ML estimates for real and hypothetical materials:

Calculations on Ga on Sn's site in SnPO3F in P21/c (in the growth that favours it most) with ML-r²SCAN+rVV10 with HSE06 band edges (remark: further charges may be stable) yield a formation energy with Fermi level in mid gap of 1.5 eV.

With ML-r²SCAN with HSE06 band edges, we obtain for Cu_i in magnesium orthovanadate (Mg3V2O8) in R-3m (at the allowed chemical potentials that minimize its formation energy) (remark: further charges may be stable) a formation energy with Fermi level in mid gap of 1.2 eV.

Calculations on F_S in silver thioarsenate (Ag3AsS4) in Pmn21 (at the allowed chemical potentials that minimize its formation energy) with ML-r²SCAN with HSE06 band edges (remark: further charges may be stable) yield a formation energy with Fermi level in mid gap of 0.9 eV.

With ML-r²SCAN with HSE06 band edges, we obtain for P_W in Sc6WO12 in R-3 (at the allowed chemical potentials that minimize its formation energy) (remark: further charges may be stable) a formation energy with Fermi level in mid gap of 1.1 eV.